Properties predicted by machine learning (not calculations):

Ga31 O48 Y1 (P1) / ML-r2SCAN and HSE06 / total intensity of the IR-active modes 27849 km/mol
O4 Sn3 (P42/mbc) / ML-r²SCAN / total intensity of the IR-active modes 5620 km/mol
Ag1 Ge1 O6 Se1 (C2/c) / ML-r2SCAN and HSE06 / total intensity of the IR-active modes 6831 km/mol
Bi4ZnO8 (P-1) / ML-r²SCAN / total intensity of the IR-active modes 12716 km/mol